Estimated by a model fitted to DFT

| Compound | Functional | Remark | Work of separation [J m⁻²] |
|---|---|---|---|
| Pm-3m K3OI(100) on P-3m1 Er2O2Se(01-11) | surrogate r2SCAN+rVV10 | - | 0.72 |
| film of TmTl(110) on CaCd2As2(0001) | surrogate r2SCAN+rVV10 | this method failed a lab check: work of separation | 1.36 |
| Fm-3m Ag(110) on I4mm BaSrTi2O6(100) [perovskite (110)] | surrogate r2SCAN+rVV10 | this method failed a lab check: work of separation | 0.91 |
| I4/mmm TiAl3(101) on F-43m GaSb(110) | surrogate r2SCAN+rVV10 | this method failed a lab check: work of separation | 2.01 |
| Pm-3m YZn(110) on Pbca HfO2(010) | surrogate r2SCAN+rVV10 | this method failed a lab check: work of separation | 1.86 |
| Pm-3m PdCu3(110) on P63mc AlN(11-20) | surrogate r2SCAN+rVV10 | this method failed a lab check: work of separation | 2.09 |
| film of NiTe2(0001) on Ba3MgNb2O9(0001) | surrogate r2SCAN+rVV10 | this method failed a lab check: work of separation | 0.46 |
| film of SrPd2(111) on ScPd3(111) | surrogate r2SCAN+rVV10 | - | 2.53 |
| film of V6Si5(011) on Mo2C(101) | surrogate r2SCAN+rVV10 | - | 4.63 |
| film of Al(110) on tetragonal BaTiO3(100) | surrogate r2SCAN+rVV10 | this method failed a lab check: work of separation | 1.47 |
| film of MoP2(010) on Sr2NI(10-11) | surrogate r2SCAN+rVV10 | this method failed a lab check: work of separation | 0.7 |
| P63/mmc AuSn(0001) on I4/mcm CuAl2(110) | surrogate r2SCAN+rVV10 | - | 2.48 |
| film of Ca(100) on Ir3Si(101) | surrogate r2SCAN+rVV10 | - | 2.95 |
| film of Ta6S(100) on Ga7Te10(01-12) | surrogate r2SCAN+rVV10 | this method failed a lab check: work of separation | 2.13 |
| Ta-terminated TaB2(0001)–Pt3Sn(111) interface | surrogate r2SCAN+rVV10 | this method has passed no lab check, and failed one on pairs that react | 4.72 |
| P4/mmm CoPt(001) on P4/mcc TaTe4(100) | surrogate r2SCAN+rVV10 | - | 1.85 |